Machine-learning estimates for real and hypothetical materials (not simulated directly).

ML-r2SCAN+rVV10 gives an Y (0001) coating on MnP-type PtSi (210) (remark: this method failed a lab check) an ideal work of separation of 3.5 J/m2. ML-r2SCAN+rVV10 predicts that Al3Sc(111) on C-ended W2C(110) (ζ-Fe2N structure) (remark: this method failed a lab check) has an ideal work of separation of 2.8 J/m2. ML-r2SCAN+rVV10 predicts that a Na (110) coating on anti-CdI2-type Nb2C (0001) (remark: this method failed a lab check) has an ideal work of separation of 1.4 J/m2. ML-r2SCAN+rVV10 gives Tl(0001) on ReB2(10−10) (rhenium diboride structure) (remark: this method failed a lab check) an ideal work of separation of 1.9 J/m2.